# Neural-network predictions for real and hypothetical materials (not simulated directly)

Compound; Symmetry; Method; ω_p [eV]
orthorhombic MoPt2Ga; Cmc21; ML-r2SCAN meta-GGA; 3.21
tetragonal CaIr2Ge2; P4/nmm; ML-r2SCAN meta-GGA; 3.96
Mn2FeCo; P1; ML-r2SCAN meta-GGA; 2.33
tetragonal TiRh2Nb; P4/mmm; ML-r2SCAN meta-GGA; 5.43